Surrogate-model predictions

formula	symmetry	case	method	remark	result
La2O3	-	interstitially diffusing Cl in charge state +1, hexagonal	estimated r2SCAN	-	rate-limiting migration barrier 1.11 eV
β-Si3N4	-	complex of a Hf atom occupying a Si site and Zr substituting for Si	surrogate HSE06	shallow levels aren't counted	E(+1/0) − E_VBM 0.04 eV
α-Al2O3	R-3c	complex of P in place of one O atom and a Zr atom occupying an Al site	ML-HSE06	-	binding energy (positive if they attract) (P_O(+4) + Zr_Al(+1) → P_O–Zr_Al(+5)) -1.05 eV
monoclinic ZrO2	P21/c	nearest-neighbor pair of In replacing a Zr atom and a Ba_Zr substitution	ML-HSE06	shallow levels aren't counted	energy of the 0/-1 transition above the valence band top 0.83 eV